Compound & Symmetry & Theory & Predicted band gap [eV] \\
\hline
Sr₄Al₇Co₂O₁₇ & I4/mmm & ML-r2SCAN & 1.05 \\
La₂Ag₄Al₅ & Fmmm & ML-r2SCAN & 0.00 \\
Hf32C5N6O5 & R-3m & ML-r2SCAN & 0.00 \\
Be3In2O4 & I-42m & ML-r2SCAN & 0.00 \\
LaHfPd₂ & P4/mmm & ML-r2SCAN & 0.00 \\
Sc5Ni4Ag & Pmmm & ML-r2SCAN & 0.00 \\
KNaCaO₂ & R3 & ML-r2SCAN & 2.95 \\
AuCoTe4 & P2/m & ML-r²SCAN+rVV10 & 0.00 \\
CoGa₃₅As₃₆ & P3m1 & ML-r2SCAN & 0.08 \\
LiMgScSe₃ & P2₁/m & ML-r2SCAN & 1.59 \\
Ti6VSb & Amm2 & ML-r2SCAN & 0.00 \\
Ba2CuAg3P3 & P4/mmm & ML-r2SCAN & 0.00 \\
MgCa2GaO6 & P1 & ML-r²SCAN+U & 1.39 \\
C₃H₁₀V₁₀O & P1̄ & ML-r²SCAN+rVV10 & 0.00 \\
CoZnGa4 & P4/mmm & ML-PBEsol & 0.00 \\
FeNi4GeTe2 & R3m & ML-r2SCAN & 0.00 \\